Estimated by a model fitted to DFT

[ML-predicted r²SCAN+rVV10] film of Fm-3m LiF(100) on Ibam SiSe2(110): work of interfacial separation = 0.2 J/m2
[ML-predicted r²SCAN+rVV10] film of Fm-3m NaCl(100) on Fdd2 PtF4(100): work of interfacial separation = 0.9 J/m2
[ML-predicted r²SCAN+rVV10] Fm-3m HoTe(100) on Pm-3n Mo3Si(100): work of interfacial separation = 2.1 J/m2
[ML-predicted r²SCAN+rVV10] film of P2_1/m Pt6Si5(001) on Fm-3m LaS(100): work of interfacial separation = 2.2 J/m2
[ML-predicted r²SCAN+rVV10] film of P4/mmm CoPt(001) on Fm-3m NaCl(110) (remark: this method failed a lab check: work of separation): work of interfacial separation = 0.8 J/m2
[ML-predicted r²SCAN+rVV10] film of Pm-3m AuZn(110) on I4_1md NbP(103): work of interfacial separation = 2 J/m2
[ML-predicted r²SCAN+rVV10] C2/m NbAs2(20-1) on Fm-3m SrF2(110) (remark: this method failed a lab check: work of separation): work of interfacial separation = 0.3 J/m2
[ML-predicted r²SCAN+rVV10] Fm-3m BaO(100) on Pca21 Bi2MoO6(100): work of interfacial separation = 0.8 J/m2
[ML-predicted r²SCAN+rVV10] I4/mcm Ta2B(001) on P-4m2 AlInAs2(112) [zincblende (110)] (remark: this method failed a lab check: work of separation): work of interfacial separation = 2.5 J/m2
[ML-predicted r²SCAN+rVV10] Fd-3m YPt2(110) on Ibam V6Si5(011): work of interfacial separation = 3.6 J/m2
[ML-predicted r²SCAN+rVV10] film of Pnma Ru2Si(010) on Fd-3m ZrW2(110): work of interfacial separation = 5.4 J/m2
[ML-predicted r²SCAN+rVV10] film of I4/mmm WSi2(110) on P6_3/mmc Ti2AlC(0001): work of interfacial separation = 4.9 J/m2
[ML-predicted r²SCAN+rVV10] Os(0001) on Mg-ended KMgF3(001) (cubic perovskite structure) (remark: this method failed a lab check: a work of adhesion's change between two substrates): work of separation (WoS) = 0.6 J/m2
[ML-predicted r²SCAN+rVV10] film of Cmcm NiB(110) on I4_1md NbAs(001): work of interfacial separation = 4.6 J/m2
[ML-predicted r²SCAN+rVV10] film of C2/c CaAl4O7(100) on F-43m AlAs(100): work of interfacial separation = 1.3 J/m2
[ML-predicted r²SCAN+rVV10] film of Fm-3m Co2MnSn(100) on R-3m RbNdS2(0001) (remark: this method failed a lab check: work of separation): work of interfacial separation = 0.5 J/m2
[ML-predicted r²SCAN+rVV10] film of P-6m2 LiPd(10-10) on P-6m2 WN(10-10): work of interfacial separation = 2.1 J/m2
[ML-predicted r²SCAN+rVV10] film of Pm-3m Ni3Si(100) on I4_1/a BaWO4(001) (remark: this method failed a lab check: work of separation): work of interfacial separation = 1.1 J/m2
[ML-predicted r²SCAN+rVV10] film of Pm-3m BaNbO3(110) on F-43m InP(110) (remark: this method failed a lab check: work of separation): work of interfacial separation = 1.3 J/m2
[ML-predicted r²SCAN+rVV10] film of Fm-3m NaCl(110) on R-3m AgInO2(01-12): work of interfacial separation = 0.6 J/m2
[ML-predicted r²SCAN+rVV10] film of P6/mmm HfB2(11-20) on P6/mmm NbB2(11-20): work of interfacial separation = 7 J/m2
[ML-predicted r²SCAN+rVV10] film of I4/mmm VNi3(001) on P6/mmm HfB2(10-11): work of interfacial separation = 4.9 J/m2
[ML-predicted r²SCAN+rVV10] film of P-3m1 TiSe2(0001) on Cmcm KCuO2(110) (remark: this method failed a lab check: work of separation): work of interfacial separation = 0.3 J/m2
[ML-predicted r²SCAN+rVV10] Ce(111) bonded to rock salt-structured LiCl(110) (remark: this method failed a lab check: a work of adhesion's change between two substrates): work of separation (WoS) = 0.7 J/m2
[ML-predicted r²SCAN+rVV10] film of P6_3/mmc NbSe2(0001) on Pmmn Ag3Sn(001): work of interfacial separation = 0.9 J/m2
[ML-predicted r²SCAN+rVV10] film of P6_3/mmc Ti2AlC(0001) on R-3 ZnTiO3(0001) (remark: this method failed a lab check: work of separation): work of interfacial separation = 3.6 J/m2
[ML-predicted r²SCAN+rVV10] film of Fm-3m HfO2(111) on Fd-3m C(100): work of interfacial separation = 2.3 J/m2
[ML-predicted r²SCAN+rVV10] Sr(111) on TaN-ended TaN(10−11) (tungsten carbide structure) (remark: this method has passed no lab check, and failed one on pairs that react): work of separation (WoS) = 2.2 J/m2
[ML-predicted r²SCAN+rVV10] F-43m ScNiBi(100) on F-43m DyNiSb(100): work of interfacial separation = 2.8 J/m2
[ML-predicted r²SCAN+rVV10] film of P6/mmm NbB2(10-11) on I4/mmm Ca4Sb2O(001) (remark: this method failed a lab check: work of separation): work of interfacial separation = 1.1 J/m2
[ML-predicted r²SCAN+rVV10] film of R-3m MoB2(10-14) on Cmce Ga(100): work of interfacial separation = 2.1 J/m2
[ML-predicted r²SCAN+rVV10] Ibam V6Si5(110) on Pm-3m TiTc(100): work of interfacial separation = 5.2 J/m2